- AuSn (space group P63/mmc), (10-10) surface: ML-DFT-r2SCAN scalar surface stress ½ Tr f (positive if tensile) 0.35 N/m